Surrogate-model predictions for possibly hypothetical materials (not simulated directly):

Formula; Space group; Case; Method; Remark; Result
Mo(110)/Li2CO3(001) (zabuyelite structure); -; -; ML-r²SCAN+rVV10 with HSE06 band edges; -; Schottky barrier Φn 3.33 eV
P63/mmc Cr2AlC(0001) on R-3m RbLuO2(10-14), fit 2; -; -; ML-r²SCAN+rVV10 with HSE06 band edges; this method failed a lab check; Schottky barrier Φn 1.53 eV
KHg(NO3)Cl2; P6_3/mmc; -; ML-r²SCAN+rVV10; -; shear modulus μ 7.6 GPa
NaPbNbO5; P2_1/c; -; ML-DFT-HSE06; -; ε∞ 4.14
BaSrAg2Te2F2; P4mm; Ni_Ag center; ML-r²SCAN with HSE06 band edges; further charges may be stable; acceptor ionization energy (0/-) 1.88 eV
CrV3O9; Cc; -; ML-r²SCAN+U and HSE06; -; ε∞ 4.09
amorphous Al43Ta39S18 oxide; -; -; ML-DFT-HSE06; a learned potential made the glass; predicted E_gap (incl. tail states) 4.84 eV
ErPdSi; P-62m; -; ML-DFT-r2SCAN; -; plasma frequency ωp 3.60 eV